Calculated results with some random noise added

We ran approximate HSE06 on Ta at a site normally held by Hf and Sr substituting for Hf on neighbouring sites in monoclinic HfO2 and found that its (-1/-2) level measured from the valence band maximum is 5.17 eV.
We ran approximate HSE06 on a nearest-neighbor pair of substitutional Ga on the Zr sublattice and a Ca_Zr substitution in monoclinic ZrO2 (remark: the host may rearrange around Ca_Zr–Ga_Zr(-1)) and found that its transition level for -1/-3 relative to the VBM is 1.9 eV.